Output of a DFT surrogate for materials that may not exist.

formula & symmetry & case & theory & remark & ionization potential [eV] \\
\hline
monoclinic NaReSiO$_6$ & P2/c & (110)-oriented surface & ML-r²SCAN+rVV10 & - & 7.47 \\
orthorhombic Ca$_2$PaN$_3$ & Fddd & (010)-oriented surface & ML-r²SCAN+rVV10 & - & 3.22 \\
rhombohedral SnP$_2$Se$_3$S$_3$ & R3 & (12$\bar{3}$2)-oriented surface & ML-r²SCAN+rVV10 & - & 5.98 \\
Ag2CuTaS4 & P-42m & (001) surface & ML-DFT-r2SCAN & - & 4.38 \\
monoclinic In$_5$As$_3$Se$_3$ & Cm & (31$\bar{3}$)-oriented surface & ML-DFT-r2SCAN & - & 5.57 \\
monoclinic BaPd$_4$P$_6$ & C2/c & (010)-oriented surface & ML-DFT-r2SCAN & - & 4.37 \\
orthorhombic LiGe$_2$O$_5$N & Imm2 & (010)-oriented surface & ML-DFT-r2SCAN & - & 6.81 \\
inverse spinel MgCo$_2$O$_4$ & Imma & (120)-oriented surface & ML-r²SCAN+U & - & 5.21 \\
NaBC & P-6m2 & (0001) surface & ML-DFT-r2SCAN & - & 2.65 \\
tetragonal ErZnNO & P4/nmm & (102)-oriented surface & ML-r²SCAN+rVV10 & 4f levels left out & 3.79 \\
HgBeSi2N4 & I-4 & (103) surface & ML-DFT-r2SCAN & - & 5.46 \\
Pr5P2O10I & C2/m & (001) surface & ML-r²SCAN+rVV10 & 4f levels left out & 5.23 \\